Estimates, from a fitted model

Table. ML-estimated elastic constant C11 [GPa].
cubic Zn0.5Sr0.5H2 (Fm-3m) is 69
Pt0.3Rh0.7 is 411
ordered K0.5Rb0.5Br is 34.1
Te0.2Se0.8 is 24.0
PbMg0.4Nb0.6O3 is 160
Ag4NiTbGe2 is 138
ErSiPO6 is 273
Zn0.1La0.9 is 44.5
CaFe10As2 is 165
Fe0.54Mn0.46 is 167
FeLu2I4Ge2 is 54
ICl4Li is 21.6
Y0.9La0.1 is 68
K2BiAgCl6 is 40.3
KH0.68F0.32 is 36.7
OsY is 209